Estimated by a model fitted to DFT

ML-predicted r2SCAN+rVV10 predicts that TaNi2(112) [I4/mmm] grown on ScAl3(100) [Pm-3m] has a work of separation per unit area of 4.3 J m⁻².

ML-predicted r2SCAN+rVV10 gives Th(111) [Fm-3m] grown on Ru(10-10) [P63/mmc] a work of separation per unit area of 4.6 J m⁻².